Surrogate-model predictions for known or invented materials.

[ML-DFT-r2SCAN] monoclinic Sn3Ti4HfO16 (Pc): magnetic moment per atom = 0.00 μB per atom